ML-DFT-r2SCAN gives the crystalline MgNb/HfO2 interface (remark: a learned potential made the glass) a work of separation with slabs frozen at the interface geometry of 2.54 J/m². ML-DFT-r2SCAN predicts that LaAl on amorphous ZrO2 (remark: a learned potential made the glass) has a work of separation with slabs frozen at the interface geometry of 3.23 J/m². ML-DFT-r2SCAN gives the crystalline NbTiC2/SiO2 interface (remark: a learned potential made the glass) a work of separation with slabs frozen at the interface geometry of 0.77 J/m². ML-DFT-r2SCAN predicts that crystalline TaVC2 on amorphous SiO2 (remark: a learned potential made the glass) has a work of separation with slabs frozen at the interface geometry of 0.77 J/m². ML-DFT-r2SCAN gives Hf3Mn on amorphous Al2O3 (remark: a learned potential made the glass) a work of separation with slabs frozen at the interface geometry of 3.69 J/m². ML-DFT-r2SCAN gives the crystalline HfSnN2/ZrO2 interface, with 7 interfacial O atoms per nm² (remark: a learned potential made the glass) a work of separation with slabs frozen at the interface geometry of 3.86 J/m². ML-DFT-r2SCAN gives the largely disordered Sc3W/Al2O3 interface (remark: a learned potential made the glass) a work of separation with slabs frozen at the interface geometry of 4.63 J/m². ML-DFT-r2SCAN predicts that the IrSc/SiO2 interface (remark: a learned potential made the glass) has a work of separation with slabs frozen at the interface geometry of 2.39 J/m².